# Surrogate-model predictions for real and hypothetical materials (not calculations)

ML-r2SCAN+rVV10 gives 2L-LaPS4 (remark: this method failed a lab check) a work of separation of 0.241 J/m². ML-r2SCAN+rVV10 gives 2L-SI2 (remark: this method failed a lab check) a work of separation of 0.218 J/m². ML-r2SCAN+rVV10 gives 2L-ScCl3 (remark: this method failed a lab check) a work of separation of 0.162 J/m². ML-r2SCAN+rVV10 predicts that 2L-PtI2 (remark: this method failed a lab check) has a work of separation of 0.313 J/m². ML-r2SCAN+rVV10 predicts that 2L-CrO2F2 (remark: this method failed a lab check) has a work of separation of 0.248 J/m². ML-r2SCAN+rVV10 predicts that bilayer Td-OsS2 (remark: this method failed a lab check) has a work of separation of 0.447 J/m². ML-r2SCAN+rVV10 predicts that 2L 1T′-FeS2 (remark: this method failed a lab check) has a work of separation of 0.495 J/m². ML-r2SCAN+rVV10 predicts that bilayer CaCl2O8 (remark: this method failed a lab check) has a work of separation of 0.230 J/m². ML-r2SCAN+rVV10 gives 2L-LuCBr (remark: this method failed a lab check) a work of separation of 0.253 J/m². ML-r2SCAN+rVV10 predicts that bilayer Cr2S (remark: this method failed a lab check) has a work of separation of 0.433 J/m². ML-r2SCAN+rVV10 gives 2L-Ti2AsTe2 (remark: this method failed a lab check) a work of separation of 0.371 J/m². ML-r2SCAN+rVV10 predicts that 2L-Cr3RhSe8 (remark: this method failed a lab check) has a work of separation of 0.447 J/m². ML-r2SCAN+rVV10 predicts that 2L-LuBiS3 (remark: this method failed a lab check) has a work of separation of 0.298 J/m². ML-r2SCAN+rVV10 gives 2L-CaBi2O4 (remark: this method failed a lab check) a work of separation of 0.364 J/m². ML-r2SCAN+rVV10 predicts that 2L-CrOCl (remark: this method failed a lab check) has a work of separation of 0.238 J/m². ML-r2SCAN+rVV10 gives 2L-TaTcTe4 (remark: this method failed a lab check) a work of separation of 0.346 J/m².